Estimates for ideal, clean interfaces

At the ML-r2SCAN+rVV10 level, P63/m Nb3S4(10-10) on R-3c Ga2O3(10-11) (remark: this method failed a lab check: work of separation) shows a work of separation of 1.53 J/m².

At the ML-r2SCAN+rVV10 level, a film of Si(111) (Fd3̄m) on MgSe(100) (Fm3̄m) shows a work of separation of 1.11 J/m².

According to ML-r2SCAN+rVV10, R-3m Ba3As2O8(01-12) on F-43m SiGe(110) has a work of separation of 1.03 J/m².

According to ML-r2SCAN+rVV10, Ca(001)/YVO₄(100) (zircon type) (remark: this method failed a lab check: a work of adhesion's change between two substrates) has a work of separation of 1.52 J/m².